According to ML-r2SCAN+rVV10, P4/mmm K2PdCl4(111) on Fm-3m Cu(111), fit 3 (remark: this method failed a lab check) has an ideal work of separation of 0.9 J/m².

At the ML-r2SCAN on a learned potential's paths level, Va_{U} migration in Tm₅URu₆ (P6/mmm) (path: the easiest) shows a migration barrier of 2.3 eV.

At the ML-r2SCAN+rVV10 level, Sc₄O (Cmce) shows a predicted band gap of 0.0 eV.

According to ML-hybrid DFT (HSE06), SiTiOx glass (Si:Ti = 67:33) (remark: a learned potential made the glass) has a predicted bandgap energy with band tails included of 4.8 eV.

At the ML-hybrid DFT (HSE06) level, Zn substituting for Li (Zn_{Li}) in alpha-pentalithium aluminate (remark: further charges may be stable) shows an ε(+/0) − E_v of 5.6 eV.

According to ML-DFT (r2SCAN), Lu₅Sc₁₁O₂₄ (P1) has a shear elastic modulus of 80 GPa.

At the ML-r2SCAN+rVV10 level, Cs₃RbLiLa₈Ag₃O₁₆ (P2₁/m) shows an effective mass of a hole (m*_h) of 5 m0.

At the ML model of a dielectric-dependent hybrid with spin–orbit coupling level, a La₀.₅Bi₀.₅Sc₀.₅Y₀.₅O₃/BaSnO₃ heterostructure (substrate: LaInO₃(001)) (remark: this method failed a lab check) shows a conduction band offset (BaSnO₃ relative to La₀.₅Bi₀.₅Sc₀.₅Y₀.₅O₃) of -2.3 eV.

At the ML-r2SCAN with HSE06 band edges level, Sr on Cr's site in SrCrON2 (P1) (remark: further charges may be stable) shows an acceptor ionization energy (0/-) of 0.9 eV.

At the ML-r2SCAN+rVV10 level, SrAl₂Ge₂(10-12) (P-3m1) shows a surface energy of 0.9 J/m².

According to ML-DFT (r2SCAN), Mn₂AsTe (Pna2₁) has a formation energy from the elements of -0.4 eV per atom.

At the ML-HSE06 on a learned potential's paths level, Va_{O} migration in yttrium sesquioxide (Ia-3) (ion charge: -2, path: the easiest) shows a migration barrier of 1.0 eV.

At the ML-DFT (r2SCAN) level, La₃MgAsSe₄ (P-1) shows an incompressibility of 59 GPa.

At the ML-DFT (r2SCAN) level, calcium subnitride (P-3m1) shows a direction-averaged coefficient of linear thermal expansion (CLTE) at 300 K of 14 ×10⁻⁶ K⁻¹.

According to ML-DFT (r2SCAN), Pt₅Pb(110) (C2/m) has a surface energy of 1.2 J/m².

According to ML-hybrid DFT (HSE06), CaBe₆In₂SiN₈ (Pmn2₁) has a predicted band gap of 3.5 eV.

According to ML-DFT (r2SCAN), MgCrN₂(110) (Pna2₁) has an E_ads(O) from r2SCAN of -0.9 eV.

According to ML-r2SCAN+rVV10 with HSE06 band edges, the cubic KCl (100)/orthorhombic Sr₃GeO (010) interface, lattice match 2 has a valence band offset (KCl relative to Sr₃GeO) of -5.8 eV.

According to ML-hybrid DFT (HSE06), TiZn₂Ge₂Bi₂O₁₁ (Fm-3m) has a high-frequency relative permittivity of 5.2.

According to ML-DFT (r2SCAN), Y₂CuPt₃Ga₄ (P-4m2) has a predicted band gap of 0.0 eV.

At the ML-r2SCAN+rVV10 level, hafnium zirconium oxynitride glass (Hf₀.₇₂Zr₀.₂₈O₀.₅₈N₀.₉₄₇) (remark: a learned potential made the glass) shows a density (d) of 8.9 g/cm^3.

According to ML-r2SCAN with HSE06 band edges, an Al interstitial (Alᵢ) in strontium dialuminate (P-1) (remark: further charges may be stable) has an ε(+/0) − E_v of 5.7 eV.

At the ML-DFT (r2SCAN) level, a-SiO₂ covered by HfPb (remark: a learned potential made the glass) shows a work of adhesion W_ad for rigid separation of 0.2 J/m².

At the ML model of a learned potential level, amorphous Si65Fe35 oxynitride with 5% N shows a mass per unit volume of 2.7 g/cm^3.

At the ML-r2SCAN+rVV10 level, the B-terminated W₂B (001) (CuAl2 type)/Ni (111) interface (remark: this method failed a lab check) shows an ideal work of separation of 4.7 J/m².

At the ML-DFT (r2SCAN) level, ScTi4Fe5 (P4/mmm) shows an ω_p of 3.8 eV.

At the ML-DFT (PBEsol) level, CsCl-type YbMg shows a predicted band gap of 0.0 eV.

At the ML model of a dielectric-dependent hybrid with spin–orbit coupling level, a BiScO₃/LaAlₓLu₁₋ₓO₃ (x = 0.5) heterostructure (substrate: SrHfO₃(001)) (remark: this method failed a lab check) shows a conduction band offset (LaAl₀.₅Lu₀.₅O₃ relative to BiScO₃) of 2.5 eV.

At the ML-r2SCAN+rVV10 with HSE06 band edges level, a Te interstitial (Teᵢ) in RbLaZnTe₃ (C2/m) (at the chemical potential limit most favorable to the defect) (remark: further charges may be stable) shows a formation energy with the Fermi level at midgap of 1.2 eV.

At the ML-r2SCAN+U level, Li4Fe3CrO8 (P-4m2) shows a predicted band gap of 1.8 eV.

According to ML-hybrid DFT (HSE06), Ra₂Sn₃O₈(100) (C2/m) (from the bulk band edges) has a VBM depth below vacuum of 3.7 eV.

At the ML-hybrid DFT (HSE06) level, AgMn(RuO₄)₂ (C2/m) shows a predicted band gap of 0.2 eV.